| formula | space group | functional | mh [m0] |
|---|---|---|---|
| C16H14IN3O2 | P1 | ML-r2SCAN+rVV10 | 8.3 |
| Tl21Cu9SO19 | P41212 | ML-r2SCAN meta-GGA | 4.1 |
| ordered RbGdTe1.5Se0.5 | P3m1 | ML-r2SCAN+rVV10 | 0.66 |
| TaPoTeH | C2 | ML-r2SCAN+rVV10 | 0.63 |